Q: What does ML-r2SCAN give for melt-quenched amorphous Si₂₄.₄Sc₁₀.₉Ta₂.₃O₄₅.₆N₁₆.₉ (remark: a learned potential made the glass)?
A: The estimated gap with tail states is 3.1 eV.

Q: What does ML-HSE06 give for melt-quenched amorphous Ti₂₃.₃Sc₇.₈La₃.₂Ga₁.₁O₆₄.₇ (remark: a learned potential made the glass)?
A: The estimated gap with tail states is 4.1 eV.

Task: estimate the ML-r2SCAN+D3 result for melt-quenched amorphous GaSeS (atomic ratio Ga:Se:S = 44:5:51) (remark: a learned potential made the glass).
Answer: estimated gap without tail states 2.4 eV

Task: estimate the ML-HSE06 result for melt-quenched amorphous Al₂₂.₁Y₁₀.₅Si₆.₂O₆₁.₂ (remark: a learned potential made the glass).
Answer: estimated gap with tail states 5.4 eV

Task: estimate the ML-r2SCAN+D3 result for amorphous S24Si3Se73 (remark: a learned potential made the glass).
Answer: estimated gap without tail states 1.8 eV

Task: estimate the ML-r2SCAN+D3 result for melt-quenched amorphous AsSbSeS (atomic ratio As:Sb:Se:S = 25:28:8:39) (remark: a learned potential made the glass).
Answer: estimated gap without tail states 1.6 eV

Task: estimate the ML-r2SCAN+D3 result for melt-quenched amorphous SiS (atomic ratio Si:S = 12:88) (remark: a learned potential made the glass).
Answer: estimated gap without tail states 2.6 eV

Q: What does ML-r2SCAN+D3 give for melt-quenched amorphous GeSbTeSe (atomic ratio Ge:Sb:Te:Se = 11:7:14:68) (remark: a learned potential made the glass)?
A: The estimated gap without tail states is 1.3 eV.

Q: What does ML-r2SCAN give for a-Al0.56Si0.44O1.546N0.116 (remark: a learned potential made the glass)?
A: The estimated gap with tail states is 3.9 eV.

Q: What does ML-r2SCAN+D3 give for amorphous As25Ga13Ge6Se56 (remark: a learned potential made the glass)?
A: The estimated gap without tail states is 1.6 eV.

Q: What does ML-r2SCAN give for amorphous Si84Sc16 oxynitride with 38% N (remark: a learned potential made the glass)?
A: The estimated gap with tail states is 3.1 eV.

Q: What does ML-r2SCAN+D3 give for melt-quenched amorphous GeSiSb (atomic ratio Ge:Si:Sb = 30:61:9) (remark: a learned potential made the glass)?
A: The estimated gap without tail states is 1.6 eV.

Task: estimate the ML-r2SCAN+D3 result for melt-quenched amorphous GeSbTe (atomic ratio Ge:Sb:Te = 12:7:81) (remark: a learned potential made the glass).
Answer: estimated gap without tail states 0.9 eV

Q: What does ML-r2SCAN give for melt-quenched amorphous Si₂₁.₉Mg₂₀.₂O₄₅.₇N₁₂.₂ (remark: a learned potential made the glass)?
A: The estimated gap with tail states is 3.4 eV.

Task: estimate the ML-r2SCAN result for melt-quenched amorphous Si₂₃.₃Al₁₄.₉O₄₇.₆N₁₄.₂ (remark: a learned potential made the glass).
Answer: estimated gap with tail states 3.8 eV

Task: estimate the ML-HSE06 result for a-Sc0.72Ti0.28O0.82N0.547 (remark: a learned potential made the glass).
Answer: estimated gap with tail states 3.3 eV

Task: estimate the ML-r2SCAN+D3 result for melt-quenched amorphous SiAsSbSe (atomic ratio Si:As:Sb:Se = 7:4:16:73) (remark: a learned potential made the glass).
Answer: estimated gap without tail states 1.4 eV

Q: What does ML-r2SCAN give for melt-quenched amorphous Mg₂₈.₉Si₁₄.₉O₅₁.₁N₅.₁ (remark: a learned potential made the glass)?
A: The estimated gap with tail states is 3.4 eV.

Q: What does ML-HSE06 give for melt-quenched amorphous Si₃₁.₄₉Sc₄.₃₉Al₀.₇₃O₄₈.₈N₁₄.₅₈ (remark: a learned potential made the glass)?
A: The estimated gap with tail states is 4.5 eV.

Q: What does ML-HSE06 give for melt-quenched amorphous GeSbS (atomic ratio Ge:Sb:S = 8:44:48) (remark: a learned potential made the glass)?
A: The estimated gap without tail states is 1.9 eV.

Task: estimate the ML-HSE06 result for amorphous Si86La8Mg6 oxide (remark: a learned potential made the glass).
Answer: estimated gap with tail states 5.8 eV

Task: estimate the ML-HSE06 result for melt-quenched amorphous Si₃₀.₅Al₆.₂O₄₉.₄N₁₃.₉ (remark: a learned potential made the glass).
Answer: estimated gap with tail states 5.0 eV

Q: What does ML-r2SCAN give for melt-quenched amorphous Al₁₇.₁Si₁₁.₈Sr₅.₇Ti₃.₄O₆₁.₉ (remark: a learned potential made the glass)?
A: The estimated gap with tail states is 3.5 eV.

Q: What does ML-r2SCAN give for amorphous Si55Ti38Ta7 oxide (remark: a learned potential made the glass)?
A: The estimated gap with tail states is 3.3 eV.

Q: What does ML-HSE06 give for melt-quenched amorphous SiTeS (atomic ratio Si:Te:S = 33:51:16) (remark: a learned potential made the glass)?
A: The estimated gap without tail states is 2.0 eV.

Q: What does ML-HSE06 give for amorphous Al52Ta35Sb10Sc3 oxide (remark: a learned potential made the glass)?
A: The estimated gap with tail states is 4.8 eV.

Task: estimate the ML-r2SCAN result for melt-quenched amorphous Al₁₉.₉Si₆.₉Ta₆.₁Y₃.₃O₆₃.₈ (remark: a learned potential made the glass).
Answer: estimated gap with tail states 4.0 eV

Q: What does ML-r2SCAN give for melt-quenched amorphous Ta₁₂.₈Si₁₀.₈Y₄.₆Al₄.₆O₆₇.₃ (remark: a learned potential made the glass)?
A: The estimated gap with tail states is 3.9 eV.

Task: estimate the ML-r2SCAN result for amorphous Si72Mg18Y10 oxynitride with 21% N (remark: a learned potential made the glass).
Answer: estimated gap with tail states 3.7 eV

Q: What does ML-HSE06 give for melt-quenched amorphous SiSbTeS (atomic ratio Si:Sb:Te:S = 10:15:7:68) (remark: a learned potential made the glass)?
A: The estimated gap without tail states is 2.2 eV.

Task: estimate the ML-HSE06 result for amorphous Al82Y11Si7 oxide (remark: a learned potential made the glass).
Answer: estimated gap with tail states 5.3 eV

Task: estimate the ML-HSE06 result for amorphous Al53As40Mg7 oxide (remark: a learned potential made the glass).
Answer: estimated gap with tail states 4.8 eV